# Neural-network predictions for possibly hypothetical materials

Calculations on Al0.3125Ga0.6875As0.5625P0.4375/Ge0.9375Sn0.0625 on AlAs0.5625P0.4375(001) with ML-HSE06 + SOC (remark: this method failed a lab check) yield an electron barrier from the first layer into the second of -0.25 eV. Calculations on CuAl deposited on aluminum antimonide (001) with ML-r²SCAN yield an interface energy of 1.09 J/m². Calculations on a (2 1 0)-oriented surface of Lu<sub>8</sub>ZrTcO<sub>15</sub> (No. 136) with ML-r²SCAN yield a surface energy of 1.45 J/m2. With ML-RPBE, we obtain for a (0 1 0)-oriented surface of YTi<sub>5</sub>In<sub>4</sub>Pd<sub>4</sub> (No. 12) an adsorption energy of O by RPBE of -2.49 eV. With ML-r2SCAN+rVV10, we obtain for amorphous Al80Co14Si6 oxynitride with 6% N (remark: a learned potential made the glass) a formation energy of -2.93 eV/atom. With ML-r2SCAN+U, we obtain for MgIn<sub>2</sub>VO<sub>6</sub> (No. 1) an estimated band gap of 1.24 eV. Calculations on LaGa0.75Sc0.25O3/NaSbO3 on GdScO3(001) with an ML model of a dielectric-dependent hybrid + SOC (remark: this method failed a lab check) yield an electron barrier from the first layer into the second of -3.99 eV. Calculations on amorphous Si70Y30 oxynitride with 58% N with ML-r2SCAN+rVV10 (remark: a learned potential made the glass) yield a formation energy of -2.11 eV/atom. With ML-HSE, we obtain for amorphous As70Ta30 oxide (remark: a learned potential made the glass) an estimated gap with tail states of 4.49 eV. Calculations on gold(110)/monolayer zirconium disulfide with ML-r2SCAN+rVV10 with HSE06 band edges (remark: this method failed a lab check) yield an electron barrier of 0.33 eV. Calculations on terbium(0001) (P6<sub>3</sub>/mmc) on top of IGZO(11-20) (R3m) with ML-r2SCAN+rVV10 with HSE06 band edges (remark: this method failed a lab check; 4f levels left out) yield an electron barrier of -0.22 eV. With ML-r²SCAN, we obtain for a (1 0 3)-oriented surface of Sc<sub>2</sub>Ag<sub>2</sub>GeSi (No. 31) a surface energy of 1.25 J/m2. Calculations on VRh<sub>3</sub> deposited on indium phosphide (110) with ML-r2SCAN with HSE06 band edges (remark: this method failed a lab check) yield an electron barrier of 0.41 eV. With an ML model of a dielectric-dependent hybrid + SOC, we obtain for K0.5Na0.5SbO3/SrTiO3 on SrTiO3(001) (remark: this method failed a lab check) an electron barrier from the first layer into the second of 2.05 eV. Calculations on a (11-20)-oriented surface of NaCaPO<sub>4</sub> (No. 173) with ML-GGA-PBEsol yield an ionization potential of 5.13 eV. With ML-HSE06 with spin-orbit coupling where it matters, we obtain for BaGaO(BO<sub>3</sub>) (No. 155) (carriers: electrons) an electron effective mass of 0.50 m_e.